Approximate values: calculated results with some random noise added.

In the approximate r2SCAN description of Ga replacing Ge or Si at the interface between Ge and the Si(001) substrate (at a coverage of 1.69 × 10¹⁴ atoms cm⁻²), the segregation energy (from the interior of Si) is about -0.5 eV.
Approximate r2SCAN puts the migration barrier (along [0 0 1]) for migration of the P interstitial in ordered ferroelectric HZO (Pc, monoclinic, singly negative) at 0.6 eV.
If approximate HSE06 is used for the Li_Al–Hᵢ pair in 2H-aluminum nitride, the resulting binding energy (positive if they attract) (Fermi level at mid-gap) is 3.3 eV.
With the approximate r2SCAN functional, the top of the highest hop in which the guest moves for In migration by the vacancy mechanism in HfO2 (P21/c, monoclinic, on Hf's site, paired with a vacancy of Hf, charge -5) (remark: The guest and the vacancy have formal charges of one sign, so they may repel, and be kept together only by the definition) works out to 0.90 eV.
If approximate r2SCAN is used for vacancy-assisted diffusion of substitutional Zn on Ta sites in bcc tantalum (Im3̄m, cubic), the resulting solute-vacancy binding energy (positive if they attract) is 0.31 eV.
Note on the junction between Si and Si₀.₂₅Ge₀.₇₅ grown on Si₀.₇₅Ge₀.₂₅(001): hole barrier from the first layer into the second with approximate HSE06 with spin–orbit coupling is -0.6 eV.
Using approximate r2SCAN, we find that the unrelaxed work of separation for largely disordered PbRu on amorphous ZrO2 with 4.5 O/nm² between them (remark: a learned potential made the glass) is 2.13 J/m².
Approximate HSE06 predicts the transition level below conduction band (0/-1) for the Fᵢ–Fᵢ pair in fluorite calcium fluoride to be about 7.1 eV.
For reference, the approximate LDA (VASP, on a learned potential's structure, mesh ang: 32) segregation energy per defect for a Σ17(410) grain boundary in Cu with C in hole 2 and C for its roomy atom is about -1.16 eV.
Estimated work of separation for Ba₂PdF₆(100)/cubic GeTe(100) (approximate r²SCAN+rVV10): about 0.6 J/m².
For the binding energy (positive if they attract) (between neutral defects) of the Ca_Al–Hf_Al pair in alpha-alumina (R3̄c, rhombohedral), approximate HSE06 yields about 6.66 eV.
Modelling H-doped Pd at 550 K with approximate r2SCAN, one finds that the free energy of segregation to grain boundaries is 0.02 eV.
As for rhombohedral CuAlO₂(011̄2)/orthorhombic BaTiO₃(100), the valence offset (film less substrate) with approximate r²SCAN+rVV10 with HSE06 band edges comes out at about 2.88 eV.
Next is Ge migration by the interstitial mechanism in Ga2O3 (C2/m, β-phase, charge +4) (remark: In r2SCAN a form with the displaced host atom further from the guest, or the host further rearranged, lies up to 0.1 eV below the lowest compact form), where approximate HSE06 puts the migration barrier (along [0 0 1]) at 1.29 eV.
Next is the Va_Hf–Hᵢ pair in hafnon (hafnium silicate) (remark: v_Hf–H_i(-5) may not be converged), where approximate HSE06 puts the transition level above valence band (-3/-5) at about 6.9 eV.
Based on approximate HSE06, the binding energy (positive if they attract) (between neutral defects) for the F_O–Sr_Hf pair in HZO (Pc, monoclinic, ordered alloy structure) is estimated at 4.73 eV.
The approximate HSE06 value of the binding energy (positive if they attract) (Fermi level at mid-gap) for the S_P–Va_In pair in zinc-blende indium phosphide (F4̄3m, cubic) (remark: S_P–v_In can rearrange into a lower defect; v_In can rearrange into a lower defect) is about 1.36 eV.
